Surrogate-model predictions

Crystal, Space group, Case, Theory, Result
wurtzite ZnO, P63mc, F on O's site next to interstitial F, ML-HSE, binding energy (positive if they attract) (F_O(+1) + F_i(-1) → F_O–F_i(0)) 1.1 eV
hexagonal La2O3, -, N-on-O substitution paired with a F interstitial defect, ML-estimated HSE, binding energy (positive if they attract) (between neutral defects) 1.71 eV
hafnium oxide (HfO2), Pca2_1, Lu-on-Hf substitution paired with a Se-on-O substitution, ML-estimated HSE, binding energy (positive if they attract) (Lu_Hf(+1) + Se_O(+6) → Lu_Hf–Se_O(+7)) 1.54 eV
zinc-blende GaAs, F-43m, Ge-on-Ga substitution paired with a C interstitial defect, surrogate HSE, binding energy (positive if they attract) (Ge_Ga(+1) + C_i(-1) → Ge_Ga–C_i(0)) 0.59 eV
rutile SnO2, P4_2/mnm, C interstitial defect paired with a Cl interstitial defect, estimated HSE, binding energy (positive if they attract) (between neutral defects) 1.22 eV
hexagonal GeO2, -, Sb-on-Ge substitution paired with a Ti-on-Ge substitution, estimated HSE, binding energy (positive if they attract) (Sb_Ge(+1) + Ti_Ge(0) → Sb_Ge–Ti_Ge(+1)) 0.12 eV
quartz (SiO2), P3_221, Ba-on-Si substitution paired with a P-on-Si substitution, surrogate HSE, binding energy (positive if they attract) (between neutral defects) 5.85 eV
cubic Sc2O3, Ia-3, C on O's site next to W on Sc's site, surrogate HSE, binding energy (positive if they attract) (between neutral defects) 3.98 eV